Estimated by a model fitted to DFT

wurtzite gallium(III) nitride, complex of a N antisite on the Ga site and a Mn-for-Ga substitution / estimated DFT-HSE06 / binding energy (positive if they attract) (Mn_Ga(-1) + N_Ga(+1) → Mn_Ga–N_Ga(0)) 1.21 eV
β-gallia, migration of the Fe interstitial, neutral / estimated DFT-r2SCAN / migration barrier 0.15 eV
diamond cubic elemental silicon, complex of interstitial vanadium and a monovacancy / ML-estimated DFT-HSE06 (remark: shallow levels aren't counted) / transition level above valence band (+1/0) 0.35 eV
quartz-type germanium oxide, complex of a Ti-for-Ge substitution and a Si-for-Ge substitution / surrogate DFT-HSE06 / binding energy (positive if they attract) (Si_Ge(0) + Ti_Ge(0) → Si_Ge–Ti_Ge(0)) 0.01 eV
baddeleyite-type hafnium dioxide, complex of a vacant O site and a N-for-O substitution / ML-estimated DFT-HSE06 / binding energy (positive if they attract) (Fermi level at the host's own trapped hole's level) -1.52 eV
wurtzite AlN (P63mc), As on N's site next to Y on Al's site / surrogate DFT-HSE06 / binding energy (positive if they attract) (As_N(+3) + Y_Al(0) → As_N–Y_Al(+3)) 0.81 eV
2H-molybdenum(IV) sulfide (P6₃/mmc, No. 194), complex of interstitial Na and a Sr-for-Mo substitution / estimated DFT-HSE06 / binding energy (positive if they attract) (between neutral defects) 1.71 eV
bixbyite indium sesquioxide (Ia3̄, No. 206), complex of interstitial Fe and a Ti-for-In substitution / ML-estimated DFT-HSE06 (remark: shallow levels aren't counted) / transition level below conduction band (+2/+1) 0.45 eV
InGaZnO4 (P2/m), Hf on In's site next to interstitial Mn, an ordered alloy / ML-predicted DFT-HSE06 / binding energy (positive if they attract) (Hf_In(+1) + Mn_i(+2) → Hf_In–Mn_i(+3)) -0.62 eV
alpha-aluminium oxide, complex of a Hf-for-Al substitution and a Ca-for-Al substitution / surrogate DFT-HSE06 / binding energy (positive if they attract) (Ca_Al(-1) + Hf_Al(+1) → Ca_Al–Hf_Al(0)) 0.72 eV
4H-carborundum, complex of a Se-for-Si substitution and a Ge-for-Si substitution / ML-predicted DFT-HSE06 / binding energy (positive if they attract) (Fermi level at the valence band's top) -0.02 eV
zinc-blende indium(III) phosphide, complex of a vacant P site and an O-for-P substitution / ML-DFT-HSE06 (remark: shallow levels aren't counted) / transition level above valence band (+2/0) 0.74 eV
ordered zinc-blende GaInAs₂, migration of the Re interstitial, +3 charge state / ML-DFT-HSE06 / migration barrier 1.28 eV
m-zirconium oxide, complex of a Ta-for-Zr substitution and a Se-for-O substitution / ML-DFT-HSE06 (remark: shallow levels aren't counted) / transition level above valence band (+1/0) 4.41 eV
zinc-blende cadmium(II) telluride, migration of the S_Te–Va_Te pair, neutral / ML-estimated DFT-HSE06 / migration barrier 1.67 eV
hexagonal lanthanum(III) oxide (P3̄m1, No. 164), complex of interstitial vanadium and a Sb-for-La substitution / ML-DFT-HSE06 / binding energy (positive if they attract) (Sb_La(+2) + vanadium_i(+3) → Sb_La–vanadium_i(+5)) 0 eV
HfZrO4 (Pc), La on Hf's site next to Sc on Hf's site, an ordered alloy / ML-estimated DFT-HSE06 (remark: shallow levels aren't counted) / transition level above valence band (+1/0) 0.66 eV
alpha-quartz SiO2 (P3221), C on O's site next to a vacancy of Si / ML-predicted DFT-HSE06 / binding energy (positive if they attract) (between neutral defects) 6.77 eV
zinc-blende GaAs (F-43m), Ga on As's site next to interstitial Na / estimated DFT-HSE06 (remark: shallow levels aren't counted) / transition level above valence band (0/-1) 0.4 eV
C (Fd-3m), Mg on C's site next to interstitial Na / surrogate DFT-HSE06 / binding energy (positive if they attract) (Mg_C(-2) + Na_i(+1) → Mg_C–Na_i(-1)) 3.44 eV
h-BN (P63/mmc), interstitial Cl next to interstitial H / ML-estimated DFT-HSE06 (remark: shallow levels aren't counted) / transition level above valence band (+2/0) 1.28 eV
zinc-blende SiGe, complex of a N-for-Si substitution and a B-for-Si substitution, chemically ordered alloy / ML-predicted DFT-HSE06 (remark: shallow levels aren't counted) / transition level above valence band (0/-1) 0.65 eV
anatase titania (I4₁/amd, No. 141), complex of a Si-for-Ti substitution and a N-for-O substitution / ML-DFT-HSE06 / binding energy (positive if they attract) (N_O(+5) + Si_Ti(0) → N_O–Si_Ti(+5)) 1.2 eV
WC-type tantalum mononitride, migration of the B_Ta–Va_Ta pair / ML-predicted DFT-r2SCAN / migration barrier 3.31 eV